Machine-learning estimates, not calculations

Within estimated r2SCAN+rVV10, the WO₃(001) (P4/nmm)/SrTiN₂(001) (P4/nmm) interface is found to have a work of interfacial separation of 0.86 J m-2. Within estimated r2SCAN+rVV10, the FeNi(101) (P4/mmm)/CuGaS₂(101) (I4̄2d) interface (remark: this method failed a lab check: work of separation) is found to have a work of interfacial separation of 1.95 J m-2. the YRh₂(110) (Fd3̄m)/HfN(100) (Fm3̄m) interface was studied in estimated r2SCAN+rVV10, where its work of interfacial separation equals 3.16 J m-2. Within estimated r2SCAN+rVV10, Pbcn Mo2C(010) on Fm-3m Be2C(111) (remark: this method failed a lab check: work of separation) is found to have a work of interfacial separation of 2.57 J m-2. the Rh(110) (Fm3̄m)/Zr₅Te₄(110) (I4/m) interface was studied in estimated r2SCAN+rVV10, where its work of interfacial separation equals 2.85 J m-2. F-43m ZnS(111)B on Fd-3m Si(111) was studied in estimated r2SCAN+rVV10, where its work of interfacial separation equals 1.63 J m-2. the YNiSb(110) (F4̄3m)/ScAuSn(100) (F4̄3m) interface was studied in estimated r2SCAN+rVV10, where its work of interfacial separation equals 1.95 J m-2. Within estimated r2SCAN+rVV10, the SrMg(110) (Pm3̄m)/CaAg(010) (Cmcm) interface is found to have a work of interfacial separation of 0.93 J m-2. the YCu₅(101̄0) (P6/mmm)/MnF₂(100) (P4₂/mnm) interface was studied in estimated r2SCAN+rVV10 (remark: this method failed a lab check: work of separation), where its work of interfacial separation equals 1.95 J m-2. the TmTl(100) (Pm3̄m)/ScNiSb(100) (F4̄3m) interface was studied in estimated r2SCAN+rVV10 (remark: this method failed a lab check: work of separation), where its work of interfacial separation equals 2.44 J m-2. the ScAlCO(011̄2) (R3̄m)/CaO(100) (Fm3̄m) interface was studied in estimated r2SCAN+rVV10, where its work of interfacial separation equals 1.47 J m-2. Within estimated r2SCAN+rVV10, Ca(001) on AlN(112̄0) (remark: this method failed its lab check) is found to have a work of separation (WoS) of 1.67 J m-2. Within estimated r2SCAN+rVV10, the Nb₅N₆(0001) (P6₃/mcm)/Ti₈C₅(0001) (R3̄m) interface is found to have a work of interfacial separation of 2.33 J m-2. the Gd₂BiO₂(001) (I4/mmm)/CuAl₂(101) (I4/mcm) interface was studied in estimated r2SCAN+rVV10, where its work of interfacial separation equals 2.01 J m-2. the SrTl(100) (Pm3̄m)/Cu₂SnTe₃(010) (Imm2) interface was studied in estimated r2SCAN+rVV10, where its work of interfacial separation equals 1.78 J m-2. Within estimated r2SCAN+rVV10, the YB₂(112̄0) (P6/mmm)/LaCuO₃(011̄2) (R3̄c) interface is found to have a work of interfacial separation of 5.76 J m-2. the ZnSnP₂(100) (I4̄2d)/BaWO₄(001) (I4₁/a) interface was studied in estimated r2SCAN+rVV10, where its work of interfacial separation equals 0.41 J m-2. Within estimated r2SCAN+rVV10, W(110) on baddeleyite-structured HfO₂(111) (remark: this method failed a lab check: a work of adhesion's change between two substrates) is found to have a work of separation (WoS) of 1.96 J m-2. Within estimated r2SCAN+rVV10, P4/mbm YB4(100) on P-3m1 HfTe2(0001) is found to have a work of interfacial separation of 1.03 J m-2. Within estimated r2SCAN+rVV10, Cmcm ScGe(001) on R-3c NaNO3(10-14) (remark: this method failed a lab check: work of separation) is found to have a work of interfacial separation of 1.02 J m-2. Within estimated r2SCAN+rVV10, P4/mmm SrNb4O6(001) on Fm-3m CaTe(100) (remark: this method failed a lab check: work of separation) is found to have a work of interfacial separation of 0.69 J m-2. Within estimated r2SCAN+rVV10, the Bi₃Se₄(0001) (R3̄m)/Zn(0001) (P6₃/mmc) interface is found to have a work of interfacial separation of 0.41 J m-2. P6/mmm LaGa2(0001) on Im-3m K(111) was studied in estimated r2SCAN+rVV10, where its work of interfacial separation equals 1.26 J m-2. Within estimated r2SCAN+rVV10, the ZrB₂(112̄0) (P6/mmm)/Ca₄Bi₂O(001) (I4/mmm) interface (remark: this method failed a lab check: work of separation) is found to have a work of interfacial separation of 1.34 J m-2.